formula; method; remark; separation work [J m-2]
VH2(111) (Fm-3m) on a PdSe2(001) (Pbca) substrate; ML-r2SCAN+rVV10; this method failed a lab check; 0.8
Ti(0001) (P6_3/mmc) on a SnO(001) (P4/nmm) substrate; ML-r2SCAN+rVV10; this method failed a lab check; 1.7
Hf2S(10-10) (P6_3/mmc) on a Ge(100) (Fd-3m) substrate; ML-r2SCAN+rVV10; this method failed a lab check; 2.1
SiO2(101) (P4_12_12) on a SrCN2(11-20) (R-3m) substrate; ML-r2SCAN+rVV10; this method failed a lab check; 1.9
ZrSi2(010) (Cmcm) on a La2Hf2O7(110) (Fd-3m) substrate; ML-r2SCAN+rVV10; this method failed a lab check; 1.1
TiN(100) (Fm-3m) on a Cu2ZnSnS4(100) (I-4) substrate; ML-r2SCAN+rVV10; this method failed a lab check; 1.0
CuAl(001) (C2/m) on a Sr3SiO(100) (Pnma) substrate; ML-r2SCAN+rVV10; this method failed a lab check; 1.7
BaZrO3(100) (Pm-3m) on a HoTl(110) (Pm-3m) substrate; ML-r2SCAN+rVV10; this method failed a lab check; 1.8